Zr4TiAlSi2N (C2/m)
functional: ML-r2SCAN, from the Fermi surface
average unscreened plasma frequency: 2.2 eV

In8O13 (R-3)
functional: ML-GW (G₀W₀@HSE06)
predicted Eg: 2.6 eV